ML estimates for known or invented materials (not simulated directly).

crystal & symmetry & case & functional & remark & result \\
\hline
rhombohedral CdGa4As4S & R3m, #160 & at 300 K & ML-r2SCAN & - & lattice contribution to thermal conductivity in the isotopically pure limit 17 W m⁻¹ K⁻¹ \\
Tl2In2Pb3O10 & Aea2 & - & ML-r2SCAN+rVV10 & - & ΔEf -1.3 eV/atom \\
rhombohedral Hf2Ta4AlC3N2 & R-3m, #166 & neutral missing N atom, N-rich & ML-r2SCAN & - & E_f 2.4 eV \\
monoclinic KAg2LaSe3 & P21/m, #11 & - & ML-r2SCAN & - & r2SCAN high-frequency relative permittivity 6.3 \\
junction between In0.5Ga0.5As0.9375Sb0.0625 and Mg0.8125Zn0.1875S on InP(001) & - & - & ML-HSE06+SOC & this method failed a lab check & barrier height for holes going from In0.5Ga0.5As0.9375Sb0.0625 to Zn0.1875Mg0.8125S 2.1 eV \\
Fm-3m rhodium(110) on P63/mmc Al5C3N(0001) & - & - & ML-r2SCAN+rVV10 & this method failed a lab check & separation work 2.4 J/m^2 \\
hexagonal HfCuSi & P-6m2, #187 & - & ML-r2SCAN & - & ħω_p 4.4 eV \\
MgVF7 & P21/m & - & ML-r2SCAN & - & electron effective mass m* 19 m0 \\
orthorhombic ScZr2Zn2(103) & Immm, #71 & - & ML-r2SCAN & - & workfunction 3.8 eV \\
monoclinic Bi2IrO5(111) & Pm, #6 & - & ML-r2SCAN+rVV10 & - & E_surf 0.9 J/m^2 \\
Pnma strontium zinc oxide (100)/Pmc21 InGaN2(010) [wurtzite (10-10)] interface & - & - & ML-r2SCAN+rVV10 with HSE06 band edges & - & barrier height for holes going from SrZnO2 to InGaN2 -0.6 eV \\
monoclinic Hf4MgFeCoB7 & C2, #5 & - & ML-PBEsol & - & predicted energy band gap 0.0 eV \\
ZnSnO2 & C2/m & - & ML-r2SCAN & - & r2SCAN-BTE orientationally averaged lattice thermal conductivity at 300 K in the isotopically pure limit 1.8 W m⁻¹ K⁻¹ \\
hexagonal ErCo3Ni2(20-21) & P6/mmm, #191 & - & ML-r2SCAN & - & workfunction 4.0 eV \\
hexagonal MnNb3 & P63/mmc, #194 & neutral missing Nb atom, Nb-rich & ML-r2SCAN & - & E_f 2.7 eV \\
tetragonal Ag2ZnSiO4 & I-4, #82 & - & ML-GW (G0W0@r2SCAN) & - & predicted energy band gap 2.4 eV \\
tetragonal Sm2AuH2(314) & I4/mmm, #139 & - & ML-r2SCAN & - & workfunction 3.0 eV \\
Ca3Sc2O5I2 & P63/mmc & - & ML-HSE06 & - & predicted energy band gap 3.9 eV \\
Im-3m Ta(100) on Pnma La2TiO5(100) & - & - & ML-r2SCAN+rVV10 with HSE06 band edges & this method failed a lab check & ΦBn 0.8 eV \\
Y6Si5 & Ibam & (010) surface & ML-r2SCAN & - & workfunction 3.9 eV \\
largely disordered Mo3Ru in contact with zirconia, with 7 O/nm² at the interface & - & - & ML-r2SCAN & a learned potential made the glass; this method failed a lab check & EWF 4.5 eV \\
ilmenite-structured magnesium titanate (10−14) with a zirconium(0001) overlayer & - & - & ML-r2SCAN+rVV10 with HSE06 band edges & - & ΦBn 0.7 eV \\
rhombohedral Ti15WS32 & R-3m, #166 & - & ML-PBEsol & - & resistivity ρ at 300 K 120 micro-ohm cm \\
rhombohedral ordered OsSe0.25S1.75 & R3, #146 & - & ML-r2SCAN & - & r2SCAN high-frequency relative permittivity 15 \\